Crystal, Symmetry, System, Functional, Remark, Result
CuBrF, Fmm2, (001) surface, ML-r2SCAN meta-GGA, -, surface energy σ 0.09 J m-2
"Fm-3m Na2S(111) on Fd-3m Si(111), fit 4", -, -, ML-r2SCAN+rVV10 with HSE06 band edges, -, valence band step from Si to Na2S -2.02 eV
MgZrAl, No. 189, -, ML-r2SCAN meta-GGA, without LO-TO splitting, highest Γ-point phonon frequency 354 cm^-1
amorphous SiO2/HfO2 gate stack with 50% Nb–50% Pa oxide dipole layer, -, -, ML-r2SCAN meta-GGA, a learned potential made the glass; this method failed a lab check; the HfO2 is largely crystalline, ΔVT -0.202 V
crystalline Ta3V on amorphous ZrO2 with 4.5 O/nm² between them, -, -, ML-r2SCAN meta-GGA, a learned potential made the glass; this method failed a lab check, "Φm,eff 3.81 eV"
ZnTe0.3125S0.6875/Zn0.5Cd0.5S0.9375Se0.0625 (substrate: Ge(110)), -, -, ML-HSE06 + spin-orbit coupling, this method failed a lab check, conduction band step from ZnS0.6875Te0.3125 to Zn0.5Cd0.5S0.9375Se0.0625 -0.38 eV
Ac2GaN3, No. 15, "(010) face, from the bulk band edges", ML-HSE06 hybrid DFT, -, ionization energy 2.65 eV
Fm-3m LiCl (100)/C2/c Ta2O5 (110) interface, -, -, ML-r2SCAN+rVV10 with HSE06 band edges, -, valence band step from Ta2O5 to LiCl -0.26 eV
Ir (001) coating on Ta2B (101) (CuAl2 type), -, -, ML-r2SCAN+rVV10, this method failed a lab check, interfacial cleavage energy 5.96 J m-2
MnPd2O5, No. 62, -, ML-HSE06 hybrid DFT, -, formation energy -0.88 eV per atom
amorphous Al2O3 covered by largely disordered Ta3Ca, -, -, ML-r2SCAN meta-GGA, a learned potential made the glass; this method failed a lab check, "Φm,eff 3.38 eV"
YCu5Ga2, No. 71, -, ML-r2SCAN meta-GGA, -, unscreened plasma frequency 5.92 eV
Sr3Cu4P4, No. 71, -, ML-r2SCAN meta-GGA, -, formation energy -0.78 eV per atom
Cu2CdSnTe3S, No. 8, point defect Nd_{Cd}, ML-DD-RSH-CAM, further charges may be stable; 4f levels left out, charge-state transition level (+/0) referenced to the VBM 0.83 eV
"Pmmm KAuO2(010) on P61 In2Se3(10-10), fit 2", -, -, ML-r2SCAN+rVV10 with HSE06 band edges, -, valence band step from In2Se3 to KAuO2 0.05 eV
CaSc2S4, No. 66, "point defect Sc_{Ca}, under the most favorable growth conditions for the defect", ML-r2SCAN with HSE06 band edges, further charges may be stable, E_form (EF at midgap) -0.11 eV